Surrogate-model predictions

ML-r2SCAN+rVV10 run on BeTe(110) with a ZnAl2O4(110) overlayer finished: work of separation = 1.6 J/m²
ML-r2SCAN+rVV10 run on AgAlS2(103) with a Pt(111) overlayer (remark: this method failed a lab check: work of separation) finished: work of separation = 2.2 J/m²
ML-r2SCAN+rVV10 run on Ca(001) on zircon-structured ZrSiO4(100) (remark: this method failed a lab check: a work of adhesion's change between two substrates) finished: work of separation = 1.4 J/m²
ML-r2SCAN+rVV10 run on Ru(10-10) with a Ru4Si3(010) overlayer finished: work of separation = 4.9 J/m²
ML-r2SCAN+rVV10 run on BaMoO4(101) with a RbHoS2(0001) overlayer finished: work of separation = 0.7 J/m²
ML-r2SCAN+rVV10 run on As2S3(010) with a hexagonal NbN(10-11) overlayer (remark: this method failed a lab check: work of separation) finished: work of separation = 2.8 J/m²
ML-r2SCAN+rVV10 run on Pa-3 PdSb2(110) on Fd-3m LaMg2(110) finished: work of separation = 2.8 J/m²
ML-r2SCAN+rVV10 run on NaScO2(10-14) with a PdSb2(100) overlayer (remark: this method failed a lab check: work of separation) finished: work of separation = 0.4 J/m²
ML-r2SCAN+rVV10 run on Pm-3m TbMg(100) on Pnma BaI2(100) (remark: this method failed a lab check: work of separation) finished: work of separation = 1 J/m²
ML-r2SCAN+rVV10 run on MgAu(110) with a CaTi2O4(010) overlayer finished: work of separation = 1.7 J/m²
ML-r2SCAN+rVV10 run on Pd(111) on Y2Si2O7(110) (thortveitite structure) (remark: this method failed a lab check: a work of adhesion's change between two substrates) finished: work of separation = 1.1 J/m²
ML-r2SCAN+rVV10 run on I4/mmm In(110) on Fm-3m Al(110) finished: work of separation = 1.2 J/m²